# Surrogate-model predictions

Within ML-r²SCAN+rVV10, a-Si₀.₇₉Hf₀.₁₄Ca₀.₀₇Ox (remark: a learned potential made the glass) is found to have a ρ of 3.12 g/cm3.

Within ML-r²SCAN+rVV10, amorphous Si94Ti6 oxynitride with 76% N (remark: a learned potential made the glass) is found to have a ρ of 3.00 g/cm3.

amorphous Sb58Zn21In21 oxide was studied in ML-r²SCAN+rVV10 (remark: a learned potential made the glass), where its ρ equals 6.23 g/cm3.

amorphous silicon zirconium oxynitride (Si₀.₈₄Zr₀.₁₆O₁.₄₇₉N₀.₃₄₇) was studied in ML-r²SCAN+rVV10 (remark: a learned potential made the glass), where its ρ equals 2.86 g/cm3.

Within ML-r²SCAN+rVV10, a-Se₀.₆₅Te₀.₃₅ (remark: a learned potential made the glass) is found to have a ρ of 4.90 g/cm3.

amorphous La71Mo29 oxide was studied in ML-r²SCAN+rVV10 (remark: a learned potential made the glass), where its ρ equals 6.11 g/cm3.

Within ML-r²SCAN+rVV10, a-B₀.₄₉Si₀.₃₉Mg₀.₁₂Ox (remark: a learned potential made the glass) is found to have a ρ of 2.12 g/cm3.

a-La₀.₉₇Zn₀.₀₃Ox was studied in ML-r²SCAN+rVV10 (remark: a learned potential made the glass), where its ρ equals 6.19 g/cm3.

Within ML-r²SCAN+rVV10, a-Zr₀.₄₅Ta₀.₄₃Al₀.₁₂Ox (remark: a learned potential made the glass) is found to have a ρ of 6.44 g/cm3.

Within ML-r²SCAN+rVV10, a-Al₀.₉₁Ge₀.₀₉Ox (remark: a learned potential made the glass) is found to have a ρ of 3.40 g/cm3.

Within ML-r²SCAN+rVV10, amorphous aluminum silicon boron oxynitride (Al₀.₄₅Si₀.₃₆B₀.₁₉O₁.₂₆₄N₀.₂₇₇) (remark: a learned potential made the glass) is found to have a ρ of 2.65 g/cm3.

Within ML-r²SCAN, Fe₀.₇₁B₀.₁₉Nb₀.₁ metallic glass (remark: a learned potential made the glass) is found to have a ρ of 7.54 g/cm3.

Within ML-r²SCAN+rVV10, amorphous Ti49Mg31W20 oxide (remark: a learned potential made the glass) is found to have a ρ of 4.62 g/cm3.

Within ML-r²SCAN+rVV10, amorphous Ga11Te81Se8 (remark: a learned potential made the glass) is found to have a ρ of 5.54 g/cm3.

W₀.₆₄Cu₀.₃₆ metallic glass was studied in ML-r²SCAN (remark: a learned potential made the glass), where its ρ equals 15.94 g/cm3.

amorphous Zr85Mo15 oxide was studied in ML-r²SCAN+rVV10 (remark: a learned potential made the glass), where its ρ equals 5.52 g/cm3.

Within ML-r²SCAN+rVV10, a-Ga₀.₄₃Y₀.₂₉Zn₀.₂₈Ox (remark: a learned potential made the glass) is found to have a ρ of 5.27 g/cm3.

a-Ge₀.₄₇Te₀.₂₄Si₀.₁₇Se₀.₁₂ was studied in ML-r²SCAN+rVV10 (remark: a learned potential made the glass), where its ρ equals 4.81 g/cm3.

Within ML-r²SCAN, Mo₀.₅₉Al₀.₂₁Zr₀.₂ metallic glass (remark: a learned potential made the glass) is found to have a ρ of 7.74 g/cm3.

W₀.₆₇B₀.₁₇Ga₀.₁₂C₀.₀₄ metallic glass was studied in ML-r²SCAN (remark: a learned potential made the glass), where its ρ equals 15.93 g/cm3.

amorphous Cu68Si19Hf13 oxide was studied in ML-r²SCAN+rVV10 (remark: a learned potential made the glass), where its ρ equals 5.60 g/cm3.

amorphous In53Zn20Sn19W8 oxide was studied in ML-r²SCAN+rVV10 (remark: a learned potential made the glass), where its ρ equals 6.72 g/cm3.

a-Sn₀.₄₇Al₀.₂Ga₀.₁₈In₀.₁₅Ox was studied in ML-r²SCAN+rVV10 (remark: a learned potential made the glass), where its ρ equals 5.92 g/cm3.

Within ML-r²SCAN+rVV10, amorphous As30Ge25Te45 (remark: a learned potential made the glass) is found to have a ρ of 5.24 g/cm3.

a-Ge₀.₅₃Te₀.₂₆Se₀.₂₁ was studied in ML-r²SCAN+rVV10 (remark: a learned potential made the glass), where its ρ equals 5.22 g/cm3.

a-Zn₀.₆₈Mg₀.₂₁Sn₀.₁₁Ox was studied in ML-r²SCAN+rVV10 (remark: a learned potential made the glass), where its ρ equals 5.26 g/cm3.

amorphous As53Sb25S22 was studied in ML-r²SCAN+rVV10 (remark: a learned potential made the glass), where its ρ equals 4.77 g/cm3.

Within ML-r²SCAN+rVV10, a-Al₀.₈₃Ca₀.₁₇Ox (remark: a learned potential made the glass) is found to have a ρ of 3.03 g/cm3.

Within ML-r²SCAN+rVV10, a-Sr₀.₄₆Ga₀.₄Si₀.₁₄Ox (remark: a learned potential made the glass) is found to have a ρ of 4.41 g/cm3.

a-Sn₀.₆₂Zn₀.₂Ga₀.₁₈Ox was studied in ML-r²SCAN+rVV10 (remark: a learned potential made the glass), where its ρ equals 6.27 g/cm3.

Within ML-r²SCAN+rVV10, amorphous Ga45Zn44In11 oxide (remark: a learned potential made the glass) is found to have a ρ of 5.53 g/cm3.

Within ML-r²SCAN+rVV10, a-Ga₀.₃₇In₀.₃₅Mg₀.₂₈Ox (remark: a learned potential made the glass) is found to have a ρ of 5.41 g/cm3.